Compound; Theory; Remark; Ideal work of separation [J/m²]
MoO₂(100) with a TiN(001) overlayer; ML-r²SCAN+rVV10; this method failed a lab check; 1.5